1. P₂O₅ on 4H-SiC: ML-r²SCAN with hybrid band edges (remark: a learned potential made the glass; this method failed a lab check) Ec(P₂O₅) - Ec(4H-SiC) 4.70 eV
2. Ga₀.₆La₀.₄O₁.₅ on Si: ML-r²SCAN with hybrid band edges (remark: a learned potential made the glass; this method failed a lab check) Ec(Ga₀.₆La₀.₄O₁.₅) - Ec(Si) 0.83 eV
3. In₀.₉Ti₀.₁O₁.₅₅ on Si₃Ge: ML-r²SCAN with hybrid band edges (remark: a learned potential made the glass; this method failed a lab check) Ec(In₀.₉Ti₀.₁O₁.₅₅) - Ec(Si₃Ge) -1.09 eV
4. Tb₀.₆In₀.₄O₁.₅ on InAlAs₂: ML-r²SCAN with hybrid band edges (remark: a learned potential made the glass; this method failed a lab check; 4f levels left out) Ec(Tb₀.₆In₀.₄O₁.₅) - Ec(InAlAs₂) 0.23 eV